Al1 Mg1 Mn1 S4 in No. 74
functional: ML-r²SCAN
shear modulus: 26.9 GPa

Ag1 Na4 O4 P1 in No. 14
functional: ML-r²SCAN
ΔE_f: -1.84 eV/atom

largely disordered IrPb on amorphous HfO2
functional: ML-r²SCAN
remark: a learned potential made the glass; this method failed a lab check
gate electrode EWF: 4.30 eV

amorphous Ga13Sb5Te82
functional: ML-r2SCAN+D3
remark: a learned potential made the glass
ΔE_form: -0.02 eV/atom

B13 H12 I7 K6 in No. 119
functional: ML-r²SCAN
high-frequency dielectric constant ε_∞: 3.02

MgCu2O3 in Pmmn, (130) surface
functional: ML-r2SCAN+U+rVV10
VBM depth below vacuum: 5.07 eV

Cd4 O3 Te1 in No. 215, (100) facet
functional: ML-r2SCAN+rVV10
E_surf: 0.64 J/m^2

B18 H16 S2 in No. 126, T/K = 300
functional: ML-r2SCAN+rVV10
lattice thermal conductivity κ_l in the absence of isotopic disorder: 2.28 W/m·K

Si2N2O(110) (Cmc21) on top of KErS2(0001) (R-3m)
functional: ML-r2SCAN+rVV10 with HSE06 band edges
remark: 4f levels left out
valence-band offset (Si2N2O minus KErS2): -3.47 eV

B-type Ho2O3, O vacancy
functional: ML-HSE
remark: further charges may be stable; 4f levels left out
(+1/0) donor level above the valence band: 4.32 eV

O3 Rh1 Tm1 in No. 63, Sr substitutional on Tm
functional: an ML model of the study of a defect (r2SCAN, against HSE06's band edges)
remark: further charges may be stable
energy of formation of the defect with the Fermi energy at the gap centre, in the growth limit that favours it: 0.17 eV

LaCu2 on AlGaN2(0001)
functional: ML-r2SCAN with HSE06 band edges
remark: this method failed a lab check
Schottky barrier height for electrons: 1.07 eV

Ca4BiO6 in R3, interstitial O, in the growth that favours it most
functional: ML-r2SCAN with HSE06 band edges
remark: further charges may be stable
formation energy with the Fermi level at midgap: 0.64 eV

Cs3 Sb2 Sc1 in No. 72
functional: ML-r2SCAN+rVV10
shear modulus: 6.2 GPa

AgMg(110) on PbF2(111) (fluorite type)
functional: ML-r2SCAN+rVV10
remark: this method failed a lab check
work of separation W_sep: 0.90 J/m^2

Au1 Mg1 Sn1 in No. 216
functional: ML-GGA-PBEsol
ΔE_f: -0.42 eV/atom

La1 P5 in No. 11, (10-2) facet, from the bulk band edges
functional: ML-r²SCAN
VBM depth below vacuum: 4.65 eV

Ag1 O4 Tc1 in No. 88
functional: ML-r²SCAN
compression modulus: 53 GPa

Ni in Ti at 450 K
functional: ML-r²SCAN
intergranular segregation free energy: -0.63 eV

Fm-3m TaC(100) on C2/m AlNbO4(001)
functional: ML-r2SCAN+rVV10 with HSE06 band edges
remark: this method failed a lab check
Schottky barrier height for electrons: 0.43 eV

O7 P2 Zn2 in No. 2, (010) facet, from the bulk band edges
functional: ML-HSE
VBM depth below vacuum: 8.89 eV

SrO in Fm-3m, F on O's site, in the growth that favours it most
functional: ML-r2SCAN with HSE06 band edges
remark: further charges may be stable
formation energy with the Fermi level at midgap: -1.25 eV

Ca2 Cu17 Ir1 Si4 in No. 107
functional: ML-HSE
estimated E_gap: 0.00 eV

Li2BaMg4Al2N6 in P-1, (1-10) surface
functional: ML-r²SCAN
E_surf: 1.00 J/m^2